A neutral Fe vacancy in LiFe3Ni12 (space group P4/mmm) was studied in ML-r2SCAN, where its vacancy-induced change in total magnetic moment equals -2.83 μ_B.
A neutral missing Se atom in Ba3In2Se6 (space group #12) was studied in ML-r2SCAN+rVV10, where its vacancy-induced change in total magnetic moment equals 0.00 μ_B.
A neutral missing Co atom in YZrCo2Si4 (space group #62) was studied in ML-r2SCAN, where its vacancy-induced change in total magnetic moment equals 0.00 μ_B.
Within ML-r2SCAN, a neutral missing Ag atom in Ag2MgGeTe2S2 (space group #1) is found to have a vacancy-induced change in total magnetic moment of 0.00 μ_B.